Machine-learning estimates for real and hypothetical materials.

crystal	space group	functional	formation energy from the elements [eV atom⁻¹]
Al2Cd3Hg6Te3S9	Pnma	ML-r²SCAN+rVV10	-0.51
Zr6CoAu2	P-62m	ML-r²SCAN	-0.35
Hf2Ru6C	Fm-3m	ML-r²SCAN	-0.38
Gd4Ga6LaS10	No. 2	ML-r²SCAN	-1.51
Mn2Zn20Ni3Au10	R32	ML-r²SCAN	-0.19
BMnO(AsO4)	No. 19	ML-r²SCAN+U	-1.98
YMg2Al5	Immm	ML-r²SCAN	-0.16
ErCoB4	Pbam	ML-r²SCAN	-0.63
Y4N2S2Se	No. 131	ML-r²SCAN+rVV10	-2.23
ZrC	No. 63	ML-r²SCAN	-0.87
KYbPa2O7	No. 14	ML-r²SCAN	-3.54
Ge12As6P2S	No. 1	ML-r²SCAN+rVV10	-0.02